Machine-learning estimates, not calculations

TiO₂ (titanium dioxide) (space group P4₂/mnm, #136), F–vacancy pair moving on the O sublattice, rutile, q = +3
functional: estimated DFT-r2SCAN
migration barrier: 1.1 eV